Formula & Symmetry & Method & Largest gap in the phonon spectrum [cm^-1] \\
\hline
TeO₅P & Cc & ML-r²SCAN+U & 192 \\
VZrS & P4/nmm & ML-DFT (r2SCAN) & 16 \\
SrGeTeO₆ & P312 & ML-DFT (r2SCAN) & 54 \\
GaCsH₃ & P1̄ & ML-DFT (r2SCAN) & 731 \\
GaLaBa₂S₅ & Cmc2₁ & ML-r²SCAN+rVV10 & 23 \\
Ti₂Ge₅ & P4/mbm & ML-DFT (r2SCAN) & 0 \\
SrSiTeO₆ & P6̄c2 & ML-DFT (r2SCAN) & 41 \\
AgHg2GaO4 & C2 & ML-DFT (r2SCAN) & 132 \\
Sr6ZrO8 & Fm-3m & ML-DFT (r2SCAN) & 29 \\
LaIn₇O₁₂ & I2₁2₁2₁ & ML-DFT (r2SCAN) & 13 \\
ScCsBaSe₃ & Cmcm & ML-DFT (r2SCAN) & 19 \\
Cu₇GaB₆S₁₈ & R3̄ & ML-DFT (r2SCAN) & 199 \\
ordered Mg₀.₂₅Cd₀.₇₅O & Cmmm & ML-DFT (r2SCAN) & 0 \\
MnV2Br6O2F2 & P-1 & ML-r²SCAN+rVV10 & 271 \\
TeOF₂ & I4̄m2 & ML-r²SCAN+rVV10 & 97 \\
CuGeOF₂ & C2/m & ML-r²SCAN+rVV10 & 33 \\
W₂NiO₆ & Pbcn & ML-r²SCAN+U & 20 \\
Mg2Si2NP3 & C2 & ML-DFT (r2SCAN) & 46 \\
Sr4ZrAs4 & P42/nmc & ML-r²SCAN+rVV10 & 41 \\
Ge3TeSe8 & R-3m & ML-r²SCAN+rVV10 & 4 \\
Ge₂Sc₂Se₅ & P3̄m1 & ML-r²SCAN+rVV10 & 2 \\
CsMg₄B₃O₉ & P2/c & ML-DFT (r2SCAN) & 220 \\
Al3O3(VO4) & R3m & ML-DFT (r2SCAN) & 92 \\
BaFeTe₂S₈ & P1̄ & ML-r²SCAN+U & 63 \\
NiZnCa₁₄O₁₆ & P4/mmm & ML-r²SCAN+U & 5 \\
Zn₃Mg₂Na₆BaTe₉ & Ibam & ML-r²SCAN+rVV10 & 21 \\
NaSi₂O₃N₂H₃ & P2₁/m & ML-DFT (r2SCAN) & 2213 \\
Na2NiO2 & Immm & ML-r²SCAN+U & 47 \\
ordered Rb₀.₅K₀.₂₅Na₀.₂₅Br & P2/m & ML-r²SCAN+rVV10 & 0 \\
ZnNaAs & P6₃/mmc & ML-r²SCAN+rVV10 & 6 \\
Zn₂SrMgF₈ & I4̄ & ML-DFT (r2SCAN) & 35 \\
Ga₄Sb₂O₉ & Pbam & ML-DFT (r2SCAN) & 26 \\